Mg3As2 (space group P-3m1), As vacancy, in the growth that favours it most by ML-r²SCAN+rVV10 with HSE06 band edges (remark: further charges may be stable) → midgap formation energy 1.12 eV
BaSi6N8 (space group No. 44), P dopant on a N site, in the growth that favours it most by ML-r²SCAN with HSE06 band edges (remark: further charges may be stable) → midgap formation energy 1.93 eV
BeSiAs2 (space group P21), interstitial H by an ML model of the study of a defect (r²SCAN, against HSE06's band edges) (remark: further charges may be stable) → energy of formation of the defect with the Fermi energy at the gap centre, in the growth limit that favours it 1.86 eV
strontium scandium gallium oxide (Sr2ScGaO5) (space group No. 46), Li dopant on a Sr site, in the growth that favours it most by ML-r²SCAN with HSE06 band edges (remark: further charges may be stable) → midgap formation energy 0.60 eV
sodium thulium oxide (NaTmO2) (space group No. 166), interstitial Li atom, in the growth that favours it most by ML-r²SCAN with HSE06 band edges (remark: further charges may be stable) → midgap formation energy 0.16 eV
zinc germanium nitride (ZnGeN2) (space group No. 33), Te dopant on a N site by an ML model of the study of a defect (r²SCAN, against HSE06's band edges) (remark: further charges may be stable) → energy of formation of the defect with the Fermi energy at the gap centre, in the growth limit that favours it 4.19 eV
bismuth niobate (BiNbO4) (space group No. 2), Pb dopant on a Bi site, in the growth that favours it most by ML-r²SCAN with HSE06 band edges (remark: further charges may be stable) → midgap formation energy 0.18 eV
calcium tantalum oxide (Ca4Ta2O9) (space group No. 14), Mg dopant on a Ca site, in the growth that favours it most by ML-r²SCAN with HSE06 band edges (remark: further charges may be stable) → midgap formation energy 0.43 eV
strontium metasilicate (SrSiO3) (space group No. 15), interstitial N atom by an ML model of the study of a defect (r²SCAN, against HSE06's band edges) (remark: further charges may be stable) → energy of formation of the defect with the Fermi energy at the gap centre, in the growth limit that favours it 4.80 eV
Be15CrS16 (space group R3m), F on S's site, in the growth that favours it most by ML-r²SCAN+rVV10 with HSE06 band edges (remark: further charges may be stable) → midgap formation energy 1.79 eV
Ba4Al6O13 (space group I-43m), Ba vacancy, in the growth that favours it most by ML-r²SCAN with HSE06 band edges (remark: further charges may be stable) → midgap formation energy 2.02 eV
silica (SiO2) (space group No. 15), interstitial Li atom by an ML model of the study of a defect (r²SCAN, against HSE06's band edges) (remark: further charges may be stable) → energy of formation of the defect with the Fermi energy at the gap centre, in the growth limit that favours it -0.22 eV
barium yttrium bismuth oxide (Ba2YBiO6) (space group No. 12), Bi on the Y site, in the growth that favours it most by ML-r²SCAN with HSE06 band edges (remark: further charges may be stable) → midgap formation energy -0.08 eV
barium strontium ytterbium sulfide (Ba2Sr6YbS9) (space group No. 162), S on the Ba site, in the growth that favours it most by ML-r²SCAN+rVV10 with HSE06 band edges (remark: further charges may be stable) → midgap formation energy 1.60 eV
C10H10N4S (space group P-1), interstitial C, in the growth that favours it most by ML-r²SCAN+rVV10 with HSE06 band edges (remark: further charges may be stable) → midgap formation energy 2.57 eV
magnesium cadmium telluride (Mg2CdTe3) (space group No. 9), Ni dopant on a Cd site, in the growth that favours it most by ML-r²SCAN+rVV10 with HSE06 band edges (remark: further charges may be stable) → midgap formation energy 0.90 eV
Mg2GeTe4 (space group No. 62), Ge monovacancy, in the growth that favours it most by ML-r²SCAN with HSE06 band edges (remark: further charges may be stable) → midgap formation energy 1.71 eV
lithium niobate (LiNbO3) (space group No. 148), Mg dopant on a Li site, in the growth that favours it most by ML-r²SCAN with HSE06 band edges (remark: further charges may be stable) → midgap formation energy -1.06 eV
C16H23N3O5 (space group No. 1), N monovacancy, in the growth that favours it most by ML-r²SCAN with HSE06 band edges (remark: further charges may be stable) → midgap formation energy 1.52 eV
beryllium tin oxide (Be2Sn3O7) (space group No. 1), native Be interstitial, in the growth that favours it most by ML-r²SCAN with HSE06 band edges (remark: further charges may be stable) → midgap formation energy 2.11 eV
cesium potassium thallium bromide (Cs4KTl3Br8) (space group No. 166), Mg dopant on a Br site by an ML model of the study of a defect (r²SCAN+rVV10, against HSE06's band edges, with one trapped carrier's self-interaction removed) (remark: further charges may be stable) → energy of formation of the defect with the Fermi energy at the gap centre, in the growth limit that favours it 2.91 eV
In3GaSb4 (space group P-43m), interstitial Ni by an ML model of the study of a defect (r²SCAN+rVV10, against HSE06's band edges) (remark: further charges may be stable) → energy of formation of the defect with the Fermi energy at the gap centre, in the growth limit that favours it 1.86 eV
scandium gallium carbide (ScGa3C3) (space group No. 194), Sc on the Ga site, in the growth that favours it most by ML-r²SCAN with HSE06 band edges (remark: further charges may be stable) → midgap formation energy 0.97 eV
Al2GeO5 (space group P-1), interstitial H by an ML model of the study of a defect (r²SCAN, against HSE06's band edges, with one trapped carrier's self-interaction removed) (remark: further charges may be stable) → energy of formation of the defect with the Fermi energy at the gap centre, in the growth limit that favours it 1.01 eV